The numbers that follow are not calculations or measurements: all are machine-learned estimates of what the specified method would give. Some random noise has been added.

ML-predicted HSE06 | the nearest-neighbour configuration of interstitial Pt and B at an interstitial site in quartz-type GeO2 (remark: all defects neutral) | defect-pair binding energy | 2.7 eV
For substitutional N on the Si site at the interface between Al and SiGe(001) (remark: an idealized interface), the segregation energy expected from ML-predicted r2SCAN is about -0.4 eV.
We consider the Be monovacancy in BeO after capturing an extra Pt atom between lattice sites, for which the ML-predicted HSE06 neutral complex binding energy is about 11.6 eV.
In this work, the complex binding energy (sum of the two neutral formation energies minus that of the neutral pair) for Cr at an interstitial site paired with the N-on-O substitution at nearest-neighbour distance in SiO2 (P3221) at the ML-predicted HSE06 level is about 5.4 eV.
Going by ML-predicted HSE06, the defect-pair binding energy for a pair of adjacent defects in monolayer MoS2 comprising an extra Zn atom on the monolayer and Br on the S sublattice (remark: all defects neutral) should be 2.0 eV.
ML-predicted HSE06 | the complex formed when the Mn_i defect joins a complex of one vacancy and two Ge on adjoining lattice sites in Si (Fd-3m) | incremental binding energy (separate cluster and interstitial minus the combined complex, all neutral) | 3.8 eV
In the case of the nearest-neighbour pair of the Cd-on-Si substitution and one Se atom in place of a host Si atom in SiGe, ordered as zinc blende (the real alloy is random), the binding energy (drop in energy from two distant neutral defects to one neutral pair) from ML-predicted HSE06 is 1.7 eV.
